Surrogate-model predictions

Task: estimate the ML-estimated DFT (r2SCAN) result for Pt interstitial migration in YOF (R-3m) (rhombohedral, neutral).
Answer: migration barrier 1.45 eV

Q: What does ML-DFT (r2SCAN) give for Sc interstitial migration in ZnTe (F-43m) (zinc-blende, +3 charge state)?
A: The migration barrier is 1.15 eV.

Task: estimate the surrogate DFT (r2SCAN) result for Ga-vacancy-assisted migration of Ga-site W in GaN (P63mc) (wurtzite, -3 charge state).
Answer: migration barrier 2.43 eV

Task: estimate the ML-hybrid DFT (HSE06) result for B interstitial migration in HfSiO4 (I41/amd) (zircon-type, +1 charge state).
Answer: migration barrier 1.14 eV

Q: What does ML-hybrid DFT (HSE06) give for In interstitial migration in Y3Al5O12 (Ia-3d) (garnet, +3 charge state)?
A: The migration barrier is 1.11 eV.

Task: estimate the ML-predicted DFT (r2SCAN) result for Se migration by the vacancy mechanism in GeO2 (P42/mnm) (rutile, on O's site, paired with a vacancy of O, charge 0).
Answer: migration barrier 3.76 eV

Task: estimate the ML-predicted DFT (r2SCAN) result for O-vacancy-assisted migration of O-site Cl in Al2O3 (C2/m) (θ-phase, -1 charge state).
Answer: migration barrier 4.75 eV

Q: What does ML-predicted DFT (r2SCAN) give for As-vacancy-assisted migration of As-site Se in AlAs (F-43m) (zinc-blende, neutral)?
A: The migration barrier is 2.65 eV.